Throughout this document, values are a machine-learned model's estimates of what the named functional would produce, not calculations or measurements. Some random noise has been added.

Using estimated HSE06, we find that the binding energy of the added interstitial for an extra B atom between lattice sites held at the vacancy-dopant cluster SbV in germanium (remark: all defects neutral) is 5.26 eV.
The value we adopt for the estimated r2SCAN best-site segregation energy of the Ti_i defect at the interface of TaPd3 on Ge(111) (remark: an idealized interface) is about -3.01 eV.
Estimated r2SCAN puts the interfacial dopant segregation energy for the LaB6/Si(111) interface with a single Cu interstitial (remark: an idealized interface) at about -1.0 eV.
Evaluating the best-site segregation energy for Se substituting for Si at the boundary between Si(111) and a film of La4Rh3 (relaxed from COD 1541074) (remark: an idealized interface) with estimated r2SCAN gives -2.04 eV.
For the Pd(001)/PtCoO2(11-20) (delafossite structure) interface with 1.4e15 atoms/cm² of Mn (remark: this method has passed no lab check, and failed one on pairs that react), estimated r2SCAN+rVV10 gives the relaxed separation energy per unit area as 4.4 J/m2.
As for an extra B atom between lattice sites trapped by the vacancy-dopant cluster Be2V in Si (Fd-3m) (remark: all defects neutral), the interstitial trapping energy with estimated HSE06 comes out at 4.5 eV.
The cluster binding energy (isolated neutral vacancy and dopants minus the neutral cluster) that estimated HSE06 assigns to the BNV complex in silicon is about 3.0 eV.
Estimated HSE06 predicts the pair binding energy for an extra Cu atom between lattice sites as a nearest neighbour of substitutional Cd on the Ge site in SiGe (F-43m) (remark: all defects neutral) to be about 1.4 eV.
Entry for one Ag atom in an interstitial position and substitutional Be on the Ge site in adjacent positions in the SiGe lattice: estimated HSE06 pair binding strength (energy by which the neutral pair lies below its separate neutral constituents) = 1.7 eV.
In this work, the neutral binding energy (referenced to the two isolated neutral defects, positive if pairing is favoured) for substitutional P on the O site next to an interstitial Pt atom in hafnon, HfSiO4 at the estimated HSE06 level is 5.6 eV.
Density functional theory with estimated r2SCAN puts the interfacial work of separation for Bi(0001) in contact with N-ended TaN(10-12) (tungsten carbide structure) across an interface containing Zr at 2.00 monolayer coverage (remark: not checked against measurements) at 1.8 J/m².
If estimated HSE06 is used for one O atom in an interstitial position directly beside one Zr atom in place of a host Ge atom in SiGe (F-43m) (remark: all defects neutral), the resulting pairwise binding energy is 2.0 eV.
